Estimated by a model fitted to DFT

Task: estimate the ML-r2SCAN+rVV10 result for cubic Pd3Sn(100) on top of orthorhombic TiSi(110).
Answer: ideal work of separation 3.5 J/m2